Estimates, from a fitted model

For each compound: ML-estimated room-temperature thermal conductivity [W/(cm K)]; ML-estimated Debye temperature [K]; ML-estimated modulus of compression [GPa]
Er$_{3}$Mg$_{2}$Sb$_{3}$O$_{14}$ 0.024 496 168
CaGeP$_{2}$ 0.073 318 55
Sb7Cl11O5 0.009 178 17.2
CeOSbTe$_{2}$ (P4/nmm, no. 129) 0.0075 180 49.6
BaFe$_{2}$S$_{2}$O$_{8}$ (R$\bar{3}$, no. 148) 0.027 386 55
Zn$_{0.87}$Cd$_{0.13}$Se (F$\bar{4}$3m, no. 216) 0.046 257 62
NaHg$_{2}$Sb 0.072 112 30.1
Ir$_{0.97}$Co$_{0.03}$O$_{2}$ 0.8 435 297
Bi$_{3}$Al$_{5}$O$_{12}$ 0.054 465 121
Pr3Ga5O12 (Ia-3d) 0.069 510 165
YCoAs 0.028 342 111
CdCr$_{2}$Te$_{4}$ 0.022 189 59
Ho$_{2}$Mg$_{3}$Si$_{3}$O$_{12}$ 0.037 592 140
As0.2425Cr0.7275In0.02Mg0.005CO3 0.038 461 72
Si$_{0.83}$Sn$_{0.17}$ 0.25 462 84
Cd$_{0.64}$Sr$_{0.36}$F$_{2}$ 0.021 312 74
Hg$_{3.6}$Cd$_{0.4}$Zr$_{3}$Se$_{10}$ 0.0063 177 42.7
SrMgSiSe$_{4}$ 0.011 241 38.5
La$_{2}$O$_{2.7}$Se$_{0.3}$ 0.041 361 110
MnBr 0.024 178 23.1
Pt$_{0.9}$Pd$_{0.1}$O$_{2}$ 0.36 392 208
HfSbIr 0.075 274 170
SCl$_{4}$ 0.013 151 7.4
Ag$_{3}$NbTe$_{1.69}$O$_{2.31}$ 0.0075 168 34.1
Mg$_{0.4}$Be$_{0.6}$O 0.33 1022 185
Mo$_{3}$NiSi$_{3}$ 0.10 543 228
CoTe2Se5 0.011 183 29.6
ZrAg2F6 0.009 215 54
Ga4Se5 0.024 232 41.7
Sc$_{1.74}$Yb$_{0.26}$Si$_{2}$O$_{7}$ 0.060 656 172
Nd$_{2}$Ge$_{2}$O$_{7}$ 0.022 435 133
TlErTe2 0.009 156 33.3